| crystal | space group | system | method | remark | result |
|---|---|---|---|---|---|
| amorphous Fe79Ta16Te5 | - | - | ML-r²SCAN | a learned potential made the glass | formation energy 0.12 eV/atom |
| ordered Ga0.25Al0.75N | No. 31 | Zn_Al center | ML-r2SCAN with HSE06 band edges | further charges may be stable | transition level above valence band (+1/0) 0.31 eV |
| La0.5Y0.5Al0.25Sc0.75O3/potassium niobate heterostructure, coherently strained to (001)-oriented SrTiO3 | - | - | an ML model of a dielectric-dependent hybrid + spin-orbit coupling | this method failed a lab check | hole barrier from the first layer into the second 0.02 eV |
| Zr(0001) on BiOCl(001) (matlockite structure) | - | - | ML-r2SCAN+rVV10 with HSE06 band edges | - | electron barrier 0.30 eV |
| PrTa7O19 | P-6c2 | (0001) surface, from the bulk band edges | ML-r²SCAN | 4f levels left out | ionization energy 8.74 eV |
| V2Ta2C | P63/mmc | neutral V vacancy, V-rich | ML-r²SCAN | - | defect formation energy 3.50 eV |
| (113)-oriented PdPr2Sb4 surface | No. 115 | - | ML-r2SCAN+rVV10 | - | surface energy 0.99 J/m2 |
| amorphous Mo96Al4 at 2.289 g/cm³ | - | - | ML-r2SCAN+rVV10 | a learned potential made the glass | Young's modulus 187 GPa |
| non-crystalline Ta2O5-Nb2O5-B2O3 (molar ratio 46:40:14) | - | - | ML-r²SCAN | a learned potential made the glass | static dielectric constant 18.3 |
| (100)-oriented Ca3TaPo4 surface | No. 215 | - | ML-r2SCAN+rVV10 | - | ionization energy 3.88 eV |
| sodium chloride (100) (Fm-3m) grown on gallium germanium telluride (0001) (R-3m) | - | - | ML-r2SCAN+rVV10 | this method failed a lab check | work of separation 0.19 J/m² |
| β-Al0.5In0.25Ga1.25O3/β-AlGaO3 on β-AlGaO3(010) | - | - | an ML model of a dielectric-dependent hybrid + spin-orbit coupling | this method failed a lab check | hole barrier from the first layer into the second 0.17 eV |
| Ca4MnPbGe4F30 | Cmc21 | - | ML-r²SCAN | - | energy of formation -3.20 eV/atom |
| non-crystalline Si0.86Mg0.14O0.87N0.66 | - | - | ML-r2SCAN+rVV10 | a learned potential made the glass | Young's modulus 145 GPa |
| (010)-oriented Sn7Co2Sr3 surface | No. 65 | - | ML-r²SCAN | - | work function 3.46 eV |
| SrLa3Se4 | P63/mmc | Sr migration by the interstitial mechanism, path: the easiest | ML-r2SCAN+rVV10 on a learned potential's paths | - | migration barrier 0.80 eV |